| Compound | Symmetry | Method | Remark | Result |
|---|---|---|---|---|
| ZnB4H18C8N2 | P-1 | ML-r2SCAN+rVV10 | - | effective hole mass 5.2 m_0 |
| hafnium nitride (100)/ZrNi₃(10-10) | - | ML-r2SCAN+rVV10 | this method failed a lab check | work of separation W_sep 3.39 J m⁻² |
| Ga₄SnSb₂S | I-42m, No. 121 | ML-r2SCAN+rVV10 | - | κ_L (avg., isotopically pure, 300 K, r2SCAN-BTE) 8.6 W/(m·K) |
| K₂Mg₅Mo₄ | Fmmm, No. 69 | ML-DFT-r2SCAN | - | formation energy from the elements 0.25 eV per atom |
| film of copper(I) chloride (100) on rhombohedral gallium oxide (01-12) | - | ML-r2SCAN+rVV10 with HSE06 band edges | - | VBO (CuCl relative to Ga₂O₃) 2.89 eV |
| Hf₂TaC(0001) slab | P-3m1, No. 164 | ML-DFT-PBEsol | - | surface energy 2.00 J m⁻² |
| Ca on 6H-SiC(0001) | - | ML-r2SCAN with HSE06 band edges | this method failed a lab check | φ_Bn 0.99 eV |
| GdNiSn₂ | Pnma, No. 62 | ML-DFT-r2SCAN | - | estimated VBM–CBM gap 0.00 eV |